ML-r2SCAN predicts that AsO₅V (space group C2) (temperature: 300) has an isotope-pure κ_ph at T = 300 K, averaged over directions (BTE, r2SCAN) of 5.3 W m⁻¹ K⁻¹.
ML-r2SCAN predicts that BCr₂V (015) (space group Amm2) has a surface energy σ of 3.50 J/m2.
ML-r2SCAN+rVV10 with HSE06 band edges gives the orthorhombic potassium cuprate(III) (010)/rhombohedral RbPrSe₂(0001) heterojunction, coincidence cell 3 (remark: 4f levels left out) a VBM of KCuO₂ relative to RbPrSe₂ of -1.63 eV.
ML-HSE06 predicts that CaF₂La (space group R3̄m) has a predicted E_g of 0.00 eV.
ML-r2SCAN predicts that AlFeMg₈Nb₂ (space group R3m) has a plasma energy of 2.81 eV.
ML-r2SCAN predicts that Al₆Co₂CuGe (space group P6̄m2) has a formation energy of -0.27 eV/atom.
ML-r2SCAN+U predicts that CrCs₃Cu₂F₁₇ (space group P2₁2₁2) has a shear modulus of 7.5 GPa.
ML-r2SCAN, quasi-harmonic to first order predicts that Fe₆Sn₆Ti (space group P6/mmm) has a r2SCAN-calculated average linear thermal expansivity at T = 300 K of 14.3 ppm/K.
ML-r2SCAN predicts that CaGaGeO₆Y (space group Ibca) has a B_0 of 159 GPa.
ML-r2SCAN gives a neutral Zn vacancy in ZnGeO3 (space group R-3) (Zn-rich) a formation energy E_f of 6.75 eV.
ML-HSE06 gives the (100) surface of InO2 (space group C2/c) (from the bulk band edges) an E_vac − E_VBM of 7.58 eV.
ML-HSE06 gives amorphous S44Ge23Te28Se5 (remark: a learned potential made the glass) a predicted E_g excluding tail states of 2.03 eV.
ML-r2SCAN predicts that Al₄Au₃IrNi₂ (space group P1) has a plasma energy of 4.43 eV.
ML-r2SCAN+rVV10 predicts that monolayer BiOCl on Au(100) has an energy per unit area to separate the interface into unrelaxed slabs of 0.40 J/m2.
ML-r2SCAN+rVV10 predicts that the (105) surface of Th5Ga4S (space group Immm) has a surface energy σ of 1.25 J/m2.
ML-r2SCAN predicts that AgRhCr2O8·2H2O (space group P-1) has a hole effective mass of 5.0 m0.